Estimates, from a fitted model

# ML-estimated elastic constant C11 [GPa]; ML-estimated volume modulus [gigapascals]
Sr₀.₀₂Ca₀.₉₈, 26.6 17.8
Sc₃Sn, 117 67
Mn23Ni54Pt23, 238 180
Y1.98Eu0.02O2S, 207 122
C₀.₉Re₀.₁O, 25.5 12.4
SrN1.8S0.2O6, 43.3 35.1
Co4PtP5, 318 190
PCl₅ [P6₃/mmc], 14.0 7.4
Hg₅I₃O₁₂F, 76 44.7
GdTiCu6P3O17, 172 104
Ir₀.₇₃Pd₀.₂₇, 463 298
TmTe₉As₇, 83 40.2
SiH₄O₄, 52 28.9
SrAu₂F₈, 37.8 20.9
TiGaSmO₅, 233 149
Ba3Ni5O8, 177 93